According to ML-r2SCAN+rVV10, amorphous Al51Zr25Hf24 oxide (remark: a learned potential made the glass) has a formation energy per atom of -3.47 eV/atom. According to ML-r2SCAN+rVV10, glassy O$_{68}$H$_{32}$ (2.335 g/cc) (remark: a learned potential made the glass) has a formation energy per atom of -0.75 eV/atom. According to ML-r2SCAN+rVV10, amorphous N45Si24Sn17H14 at 1.827 g/cm³ (remark: a learned potential made the glass) has a formation energy per atom of -0.56 eV/atom. At the ML-r²SCAN level, non-crystalline Fe$_{79}$Ta$_{9}$Nb$_{12}$ (remark: a learned potential made the glass) shows a formation energy per atom of 0.14 eV/atom. According to ML-r2SCAN+rVV10, amorphous O53Au38Ba6Si3 oxide (remark: a learned potential made the glass) has a formation energy per atom of -1.01 eV/atom. At the ML-r2SCAN+rVV10 level, glassy 44.2ZnO–39.5SnO$_{2}$–16.3Al$_{2}$O$_{3}$ (mol%) (remark: a learned potential made the glass) shows a formation energy per atom of -2.11 eV/atom. At the ML-r2SCAN+rVV10 level, glassy H$_{21}$B$_{28}$N$_{42}$O$_{9}$ (1.959 g/cc) (remark: a learned potential made the glass) shows a formation energy per atom of -1.01 eV/atom. At the ML-r2SCAN+rVV10 level, glassy Na$_{38}$As$_{20}$P$_{6}$Te$_{36}$ (remark: a learned potential made the glass) shows a formation energy per atom of -0.39 eV/atom.